Surrogate-model predictions for real and hypothetical materials:

With ML-HSE06, we obtain for Ba2MoO5 in Pna21 a predicted electronic band gap of 3.91 eV.

With ML-G0W0 with spin-orbit coupling, we obtain for tetragonal Hg2AgLuTe2Se2 in No. 121 a predicted electronic band gap of 0.72 eV.